Properties predicted by machine learning for possibly hypothetical materials (not first-principles results)

We ran ML-r2SCAN+rVV10 on CsHf3N3 (space group P6_3/m) and found that its optical reflectivity R at 650 nm is 39.0 %.